Approximate values: calculated results with some random noise added.

In approximate r2SCAN+rVV10 with HSE06 band edges, the hole barrier height associated with hexagonal palladium silicide (0001) deposited on rhombohedral molybdenum disulfide (0001) (remark: this method failed a lab check: a barrier's change between two metals on one substrate) is about 0.86 eV.
Going by approximate r2SCAN+rVV10 with HSE06 band edges, the hole barrier height for cubic trimolybdenum silicide (100) deposited on tetragonal Ba<sub>2</sub>ZrS<sub>4</sub>(001) (remark: this method failed a lab check: a barrier's change between two metals on one substrate) should be 2.87 eV.
The entry for silicon(001) contacted by trichromium silicide, with interfacial Te (remark: this method failed its lab check) records the approximate r2SCAN with HSE06 band edges hole barrier height as about 0.93 eV.
Modelling a-Lu<sub>0.7</sub>Al<sub>0.3</sub>O<sub>1.5</sub>/4H-SiC (remark: a learned potential made the glass) with approximate r2SCAN with hybrid band edges, one finds that the hole injection barrier is about 2.36 eV.
The value we adopt for the approximate r2SCAN with HSE06 band edges hole barrier height of a largely disordered CdIr gate electrode on a-Al<sub>2</sub>O<sub>3</sub>, interfacial oxygen 4.5 nm⁻² (remark: a learned potential made the glass; doubtful) is about 2.99 eV.
The predicted hole barrier height for InGaP<sub>2</sub>(110) contacted by scandium monogermanide (remark: this method failed its lab check), using approximate r2SCAN with HSE06 band edges, is 0.87 eV.
